Q: What does ML-r²SCAN+rVV10 give for trigonal Ac3Eu2Ta7O24 in P312?
A: The shear modulus is 51 GPa.